ML-r2SCAN+rVV10 predicts that Be2SnSiP4 (#82) has a shear modulus of 64 GPa.

ML-r2SCAN+rVV10 predicts that SrZnGeS4 (#144) has a shear modulus of 23.2 GPa.

ML-r2SCAN gives the yttrium scandium tantalum selenide Y8Sc6Ta2Se3 (#12) a shear modulus of 33.8 GPa.

ML-r2SCAN predicts that V3Ni3BP2 (#189) has a shear modulus of 114 GPa.

ML-r2SCAN gives the lithium niobium telluride LiNbTe2 (#29) a shear modulus of 33.0 GPa.

ML-r2SCAN+rVV10 predicts that Rb2TeS4 (#63) has a shear modulus of 9.2 GPa.

ML-r2SCAN predicts that Ti21B7Au7C6 (#20) has a shear modulus of 93 GPa.

ML-r2SCAN gives the V-Cu-Zr compound VCuZr3 (#63) a shear modulus of 43.3 GPa.

ML-r2SCAN gives CaYCuTeS2 (#63) a shear modulus of 23.7 GPa.

ML-r2SCAN predicts that the strontium nickel zinc selenide Sr2NiZnSe2 (#187) has a shear modulus of 30.7 GPa.

ML-r2SCAN gives the nickel tin lead oxide Ni4Sn3PbO12 (#1) a shear modulus of 77 GPa.

ML-r2SCAN predicts that Mn2SnGe (P1) has a shear modulus of 34.2 GPa.